- a-GeTeSe (atomic ratio Ge:Te:Se = 38:48:14): ML-r²SCAN with HSE06's shift (remark: a learned potential made the glass; this method failed a lab check) predicted Tauc gap 0.55 eV
- amorphous S62Ti38 oxide: ML-r²SCAN with HSE06's shift (remark: a learned potential made the glass; this method failed a lab check) predicted Tauc gap 4.01 eV
- a-Al–Y–Hf–O (24.7 at.% Al, 6.9 at.% Y, 6.9 at.% Hf and 61.4 at.% O): ML-r²SCAN with HSE06's shift (remark: a learned potential made the glass; this method failed a lab check) predicted Tauc gap 5.87 eV
- a-GeSiTeSe (atomic ratio Ge:Si:Te:Se = 32:17:39:12): ML-r²SCAN with HSE06's shift (remark: a learned potential made the glass; this method failed a lab check) predicted Tauc gap 0.73 eV
- a-AsTeSe (atomic ratio As:Te:Se = 40:41:19): ML-r²SCAN with HSE06's shift (remark: a learned potential made the glass; this method failed a lab check) predicted Tauc gap 0.86 eV
- a-SeS (atomic ratio Se:S = 32:68): ML-r²SCAN with HSE06's shift (remark: a learned potential made the glass; this method failed a lab check) predicted Tauc gap 2.07 eV
- a-Al–Bi–Ta–O (15.2 at.% Al, 14.4 at.% Bi, 7.4 at.% Ta and 63 at.% O): ML-r²SCAN with HSE06's shift (remark: a learned potential made the glass; this method failed a lab check) predicted Tauc gap 3.96 eV
- a-GaSbTeSe (atomic ratio Ga:Sb:Te:Se = 19:6:21:54): ML-r²SCAN with HSE06's shift (remark: a learned potential made the glass; this method failed a lab check) predicted Tauc gap 1.00 eV
- a-InAsSbTe (atomic ratio In:As:Sb:Te = 14:41:12:33): ML-r²SCAN with HSE06's shift (remark: a learned potential made the glass; this method failed a lab check) predicted Tauc gap 0.58 eV
- a-Sn–Si–Ga–O (23.3 at.% Sn, 5.5 at.% Si, 5.5 at.% Ga and 65.8 at.% O): ML-r²SCAN with HSE06's shift (remark: a learned potential made the glass; this method failed a lab check) predicted Tauc gap 2.66 eV
- a-Hf–Lu–Al–O–N (30.6 at.% Hf, 7.1 at.% Lu, 2 at.% Al, 31.4 at.% O and 29 at.% N): ML-r²SCAN with HSE06's shift (remark: a learned potential made the glass; this method failed a lab check) predicted Tauc gap 3.30 eV
- a-GeSbSe (atomic ratio Ge:Sb:Se = 9:15:76): ML-r²SCAN with HSE06's shift (remark: a learned potential made the glass; this method failed a lab check) predicted Tauc gap 1.44 eV